Approximate values from a learned model for materials that may not exist.

[an ML model of the study of adsorption in HSE06 (starting from r2SCAN's structures)] Mg17Al11Ga(110) surface [Cm]: adsorption energy E_ads of OH calculated with the HSE06 hybrid functional = -1.6 eV
[ML-r2SCAN meta-GGA] Ti4Fe3 [Amm2]: estimated E_gap = 0.0 eV